Approximate values from a learned model for known or invented materials.

ML-r2SCAN+U run on CaAl₂O₉P₂ (Pnma, no. 62), temp. 300 K finished: four phonon percent of heat carrying phonons scattering = 17.3
ML-r2SCAN+U run on LiCoRhF₆ (lithium cobalt rhodium fluoride) (P312, no. 149), temp. 300 K finished: four phonon percent of heat carrying phonons scattering = 7.8
ML-DFT (r2SCAN) run on Ba₂MgAl₆O₁₂ (barium magnesium aluminum oxide) (C2/c, no. 15), temp. 300 K finished: four phonon percent of heat carrying phonons scattering = 6.9
ML-DFT (r2SCAN) run on UNd₃O₆F₃ (P6₃/m, no. 176), temp. 300 K finished: four phonon percent of heat carrying phonons scattering = 7.2
ML-DFT (r2SCAN) run on LaY3Er4O12 (Pm), at 300 K finished: four phonon percent of heat carrying phonons scattering = 25.0
ML-r2SCAN+rVV10 run on Ba2ZnSbN (P21/m), at 300 K finished: four phonon percent of heat carrying phonons scattering = 7.8
ML-DFT (r2SCAN) run on SnGa₃NO₄ (P-3m1, no. 164), temp. 300 K finished: four phonon percent of heat carrying phonons scattering = 10.4
ML-r2SCAN+rVV10 run on MoO₈P₂ (C2/m, no. 12), temp. 300 K finished: four phonon percent of heat carrying phonons scattering = 17.7
ML-r2SCAN+rVV10 run on KNdCdTe₃ (potassium neodymium cadmium telluride) (Cmcm, no. 63), temp. 300 K finished: four phonon percent of heat carrying phonons scattering = 14.2
ML-DFT (r2SCAN) run on Sc₂HfS₅ (scandium hafnium sulfide) (Pnma, no. 62), temp. 300 K finished: four phonon percent of heat carrying phonons scattering = 4.58
ML-r2SCAN+rVV10 run on Ca₃In₂Sb₄ (calcium indium antimonide) (C2/c, no. 15), temp. 300 K finished: four phonon percent of heat carrying phonons scattering = 15.4
ML-DFT (r2SCAN) run on CoRu₂P₄O₁₄ (P-1, no. 2), temp. 300 K finished: four phonon percent of heat carrying phonons scattering = 15.0